ML-HSE06 + SOC predicts that the junction between In0.25Al0.25Ga0.5As and InxAl1−xP (x = 0.9375), (001) orientation, at the in-plane lattice constant of In0.375Al0.625As (remark: this method failed a lab check) has an electron barrier from the first layer into the second of 0.0 eV. ML-r²SCAN+rVV10 gives Y4FeSb2S10 [Pbcm, #57] a hole mass of 7 m_e. ML-r2SCAN meta-GGA predicts that a-SiO2/(Li,Pa)Ox/a-HfO2 (Li:Pa = 75:25 in the interlayer) (remark: a learned potential made the glass; this method failed a lab check; the HfO2 is largely crystalline) has a threshold shift of -0.79 V. ML-r2SCAN meta-GGA gives Na3SrTaO5 [P1, #1] an electronic permittivity of 3.1. ML-r²SCAN+rVV10 predicts that Sr3Sb4S9 [Pna21, #33] has a mean electron effective mass of 0.7 electron masses. ML-r2SCAN meta-GGA predicts that a (10-10) slab of NiAl6Si2 [P-62m, #189] has a work function of 4.2 eV. ML-r2SCAN meta-GGA predicts that the interface between HfSn and InP(110) has an interface energy of 0.1 J/m². ML-HSE06 + SOC gives Al0.375Ga0.625Sb/AlSb on In0.625Al0.375As(001) (remark: this method failed a lab check) a hole barrier from the first layer into the second of 0.3 eV. ML-r2SCAN meta-GGA gives BaAuZn2Ru [P4/mmm] a formation energy of -0.3 eV per atom. ML-r2SCAN meta-GGA gives Zr9Mo2C4 [P-3c1, #165] a resistivity at 300 K of 118 μΩ cm. ML-r²SCAN+rVV10 gives the HfN(100)–monolayer WSi2N4 interface a unrelaxed work of separation of 0.7 J/m². an ML model of a dielectric-dependent hybrid + SOC predicts that Ba0.5Sr0.5HfO3/BaHf0.25Sn0.75O3 on SrTiO3(001) (remark: this method failed a lab check) has a hole barrier from the first layer into the second of 0.3 eV. ML-r2SCAN meta-GGA gives NiAgSb2 [P-3m1, #164] an estimated band gap of 0.0 eV. ML-r2SCAN meta-GGA predicts that Ta4Si2Mo2IrRu5 [Amm2] has a plasma frequency of 2.9 eV. ML-r2SCAN meta-GGA gives the (310) surface of Ge5ZrP3 [C2/m] a surface energy of 0.8 J/m². ML-r²SCAN+rVV10 with HSE06 band edges predicts that the Hf(10-10)–monolayer GaTe interface (remark: this method failed a lab check) has an electron barrier of 1.2 eV. ML-r2SCAN meta-GGA predicts that a-In-Sn-W-Ge-O (cation ratio In:Sn:W:Ge = 69:12:11:8) (remark: a learned potential made the glass) has a static dielectric constant of 16. ML-HSE06 hybrid DFT gives Si incorporated on the P sublattice in CaIn2P2 [P63/mmc, #194] (remark: further charges may be stable) a transition level above valence band (0/-1) of 0.0 eV. ML-r2SCAN meta-GGA predicts that amorphous Ta76Sr24 oxide (remark: a learned potential made the glass) has a static dielectric constant of 17. ML-r2SCAN meta-GGA gives a-Si-Sr-Sc-Ti-O (cation ratio Si:Sr:Sc:Ti = 54:20:18:8) (remark: a learned potential made the glass) an estimated gap with tail states of 3.6 eV. ML-r2SCAN meta-GGA gives PdSi on β-Ga2O3(100) an interface energy of 0.1 J/m². an ML model of the study of adsorption in HSE06+D4 (starting from r²SCAN+U's structures) gives a (110) slab of Zn2B2Se7 [Fd-3m, #227] an adsorption energy of CO by HSE06+D4 of -0.5 eV. ML-HSE06 hybrid DFT gives amorphous Y59S41 oxide (remark: a learned potential made the glass) an estimated gap with tail states of 5.6 eV. ML-r²SCAN with HSE06 band edges predicts that Li incorporated on the Ca sublattice in Ca5Ge3O11 [P-1, #2] (remark: further charges may be stable) has a transition level above valence band (0/-1) of 1.5 eV. ML-r²SCAN+rVV10 gives Bi3ScTe6 [P3m1, #156] a formation energy of -0.5 eV per atom. ML-HSE06 + SOC gives In0.0625Ga0.9375As0.625P0.375/Al0.3125Ga0.6875As on InAs(001) (remark: this method failed a lab check) a hole barrier from the first layer into the second of 0.1 eV. ML-r²SCAN+rVV10 gives amorphous W40Zr34Y16Lu10 oxide (remark: a learned potential made the glass) a formation energy of -3.0 eV/atom. ML-r2SCAN meta-GGA gives YTi3BiO9 [C2/c, #15] a mean electron effective mass of 3 electron masses. ML-r²SCAN on a learned potential's paths predicts that Pt diffusion via vacancies in YPt [Cmcm, #63] (path: the easiest) has a migration barrier of 1.4 eV. ML-r2SCAN meta-GGA predicts that TaCoSi [I-42m, #121] has a mean electron effective mass of 0.9 electron masses. ML-r2SCAN meta-GGA predicts that Zr solute in Ti at 400 K has a free energy of segregation to grain boundaries of -0.2 eV. ML-r2SCAN meta-GGA predicts that MoOsIrB [P-3m1, #164] has a bulk modulus of 330 GPa.